BaHgAs2 in Pnma / ML-HSE06 / predicted energy gap: 0.00 eV
C10H5ClF6O3S in P-1 / ML-HSE06 / predicted energy gap: 4.56 eV
KAuBr3 in C2/m / ML-HSE06 / predicted energy gap: 0.93 eV
W2TeSeS2 in P3m1 / ML-HSE06 / predicted energy gap: 0.04 eV
Mg2NbN3 in P2_1/c, monoclinic / ML-HSE06 / predicted energy gap: 2.10 eV
Cs14Fe7CuF30 in P21/c / ML-HSE06 / predicted energy gap: 1.99 eV
KWO2F3 in Imma, orthorhombic / ML-HSE06 / predicted energy gap: 5.63 eV
Er(NO3)3 in P2_1/c, monoclinic / an ML model of an optimally tuned hybrid with spin-orbit coupling (remark: 4f levels left out) / predicted energy gap: 7.84 eV
K3TlCl6 in P2_1/c, monoclinic / ML-HSE06 / predicted energy gap: 3.90 eV
AcGdO3 in P3m1, trigonal / ML-HSE06 / predicted energy gap: 5.16 eV
LiCeYS4 in Imma, orthorhombic / ML-HSE06 / predicted energy gap: 2.23 eV
AmSbI6 in R3, rhombohedral / ML-HSE06 / predicted energy gap: 1.59 eV